Formula, Space group, System, Functional, Result
CaNbZn4Si2Rh3, C2/m, -, ML-r²SCAN, largest intraband plasma frequency 3.69 eV
Zr4Se5N2, No. 108, -, ML-r²SCAN, "maximum effective transverse piezoelectric coefficient e31,f 0.176 C/m²"
CaSc2Sn2, No. 127, -, ML-r²SCAN, Debye temperature 319 K
Ag2CdGeTe4, No. 33, "(110) slab, from the bulk band edges", ML-r²SCAN, EA 4.70 eV
SrAs2S4, No. 36, -, ML-r2SCAN+rVV10 shifted to the HSE06 gap, photon energy at which the direct absorption coefficient reaches 10 μm⁻¹ 2.41 eV
LiEu4Ti3C6N12, No. 217, -, ML-r²SCAN, interband contribution to ε2 at 2 eV 1.71
Y8MgCo2RhC6, No. 1, -, ML-r²SCAN, average volume per atom 18.4 Å³ per atom
Ca2Ru3ZnSn4, No. 115, -, ML-r²SCAN, total DOS at the Fermi energy calculated with SOC 0.625 per eV per atom
Ag2Cr2ZrS6, No. 12, -, ML-r²SCAN, D_calc 4.17 g/cm^3
Co2ZrIn, No. 123, -, ML-r²SCAN, worst-axis resistivity scaling figure of merit ρ0 × λ 45.5 ×10⁻¹⁶ Ω m²
IrSiSe, No. 39, -, ML-r2SCAN+SOC, magnitude of the valence-band spin splitting 58.66 meV
Li2ZrHgTe2O8, Pmc21, -, ML-r2SCAN shifted to the HSE06 gap, Δn(λ → ∞) 0.116